# A fitted model's guesses (not simulated directly)

crystal, space group, system, method, work function Φ [eV]
Na3SbTe4, C2/m, (110) surface, ML-r²SCAN+rVV10, 4.3